Estimates for ideal, clean interfaces

film of cubic TiRu(110) on chalcopyrite AgGaTe2(110)
functional: ML-r²SCAN+rVV10
remark: this method failed a lab check: work of separation
W_sep: 2.31 J/m²

film of hexagonal Mo2GaC(0001) on orthorhombic MgB4(001)
functional: ML-r²SCAN+rVV10
remark: this method failed a lab check: work of separation
W_sep: 5.32 J/m²

film of orthorhombic LaRh(001) on orthorhombic TcP3(100)
functional: ML-r²SCAN+rVV10
remark: this method failed a lab check: work of separation
W_sep: 2.56 J/m²

TiSi2(001) (C49 structure)/Ta(110) interface
functional: ML-r²SCAN+rVV10
remark: this method has passed no lab check, and failed one on pairs that react
W_sep: 4.55 J/m²

film of cubic LaCd(100) on hexagonal MgTe(11-20)
functional: ML-r²SCAN+rVV10
remark: this method failed a lab check: work of separation
W_sep: 1.26 J/m²

film of tetragonal ZrSiSe(001) on hexagonal YGa2(0001)
functional: ML-r²SCAN+rVV10
W_sep: 2 J/m²

film of trigonal SiTe2(0001) on hexagonal GaN(10-10)
functional: ML-r²SCAN+rVV10
remark: this method failed a lab check: work of separation
W_sep: 0.51 J/m²

Pm-3m TlBr(100) on Pmc21 InGaN2(100) [wurtzite (11-20)]
functional: ML-r²SCAN+rVV10
W_sep: 0.71 J/m²

film of hexagonal LaGa2(10-12) on tetragonal Ta3B2(110)
functional: ML-r²SCAN+rVV10
W_sep: 3.33 J/m²

film of fcc Au(110) on orthorhombic BaH2(001)
functional: ML-r²SCAN+rVV10
remark: this method failed a lab check: work of separation
W_sep: 1.39 J/m²

film of cubic AlP(110) on orthorhombic Sb2S3(101)
functional: ML-r²SCAN+rVV10
W_sep: 0.94 J/m²

P63/mmc La(0001) on P63/mmc Re(0001)
functional: ML-r²SCAN+rVV10
W_sep: 3.35 J/m²

P4/mmm MnIr(110) on Fm-3m Rh2P(110)
functional: ML-r²SCAN+rVV10
W_sep: 4.09 J/m²

Fm-3m BaSe(100) on P42/mnm MgTa2O6(100)
functional: ML-r²SCAN+rVV10
W_sep: 0.73 J/m²

P4/nmm PbBrF(001) on P42/mnm MgH2(110)
functional: ML-r²SCAN+rVV10
W_sep: 0.25 J/m²

film of cubic LaPd3(100) on cubic Li2AgSb(100)
functional: ML-r²SCAN+rVV10
remark: this method failed a lab check: work of separation
W_sep: 2.2 J/m²

film of cubic Ir(110) on cubic Ca(100)
functional: ML-r²SCAN+rVV10
W_sep: 3.65 J/m²

film of hexagonal NdGa2(0001) on cubic RuAl(111)
functional: ML-r²SCAN+rVV10
W_sep: 4.71 J/m²

film of tetragonal Ti2N(210) on hexagonal Si3N4(10-10)
functional: ML-r²SCAN+rVV10
remark: this method failed a lab check: work of separation
W_sep: 3.35 J/m²

film of cubic TmAu(110) on cubic YZn(111)
functional: ML-r²SCAN+rVV10
W_sep: 2.22 J/m²

film of WC-type MoP(0001) on monoclinic Pt3Si(110)
functional: ML-r²SCAN+rVV10
W_sep: 4.98 J/m²

film of tetragonal TaMoN(001) on cubic ScAuSn(100)
functional: ML-r²SCAN+rVV10
remark: this method failed a lab check: work of separation
W_sep: 1.2 J/m²

film of trigonal Mg4Ta2O9(0001) on zinc-blende AlSb(111)A
functional: ML-r²SCAN+rVV10
W_sep: 0.93 J/m²

film of MAX-phase Ti2GaN(0001) on B27-TiB(101)
functional: ML-r²SCAN+rVV10
W_sep: 4.74 J/m²

film of hcp Er(10-10) on tetragonal BaTiO3(100)
functional: ML-r²SCAN+rVV10
remark: this method failed a lab check: work of separation
W_sep: 3.07 J/m²

Fm-3m Cs2ZrCl6(100) on Aea2 Si2CN4(100)
functional: ML-r²SCAN+rVV10
W_sep: 0.19 J/m²

film of bcc Mo(100) on tetragonal Fe2B(211)
functional: ML-r²SCAN+rVV10
W_sep: 4.75 J/m²

film of rhombohedral Bi(0001) on L12 ThRh3(111)
functional: ML-r²SCAN+rVV10
W_sep: 2.15 J/m²

film of B2 TbMg(100) on CsCl-type HoHg(100)
functional: ML-r²SCAN+rVV10
W_sep: 2.93 J/m²

film of rutile IrO2(110) on zinc-blende ZnTe(100)
functional: ML-r²SCAN+rVV10
remark: this method failed a lab check: work of separation
W_sep: 1.15 J/m²

film of α-Ge3N4(10-10) on cubic RbGeI3(110)
functional: ML-r²SCAN+rVV10
W_sep: 1.05 J/m²

Pnma NiGe(001) on F-43m GaP(110)
functional: ML-r²SCAN+rVV10
remark: this method failed a lab check: work of separation
W_sep: 1.23 J/m²